Neural-network predictions for real and hypothetical materials (not calculations):

[ML-r2SCAN] amorphous Si26.6Zr7.5O61.3N4.6 (remark: a learned potential made the glass): εs = 6.20
[ML-r2SCAN+rVV10 with HSE06 band edges] Fm-3m Au(110) on P63/mmc YSF(0001) (remark: this method failed a lab check): n-type Schottky barrier = 1.70 eV
[ML-PBEsol+SOC] TiAg3Os3Pt (No. 166): electrical resistivity at 300 K = 16.7 μΩ cm
[an ML model of the study of a defect (r2SCAN, against HSE06's band edges)] Na4Zn3Se5 (No. 62), N substituting for Se (remark: further charges may be stable): defect formation energy at mid-gap under the most favorable growth conditions = 2.31 eV